Estimates, from a fitted model

For each compound: ML-estimated electrical resistivity [μΩ cm]; ML-estimated energy of formation [eV per atom]; ML-estimated melting temperature T_m [kelvin]; ML-estimated Hill shear modulus [GPa]; ML-estimated maximum zone-centre phonon frequency [cm⁻¹]
Nd3Sc2Ni6B30C3: 42.2 -0.48 2158 130 1144
Au3La7: 182 -0.55 1175 14.2 125
AgPbHo: 51 -0.45 1453 38.4 156
La3In0.97Ni0.03O0.87: 38.0 -1.46 1643 32.9 303
AlGe: 42.8 -0.05 829 39.6 332
CrHf4Er: 86 -0.08 1671 42.4 223
DyGeSe: 81 -1.40 1718 45.3 217
Y0.05Eu0.95Ga2Ge4: 128 -0.33 855 34.5 269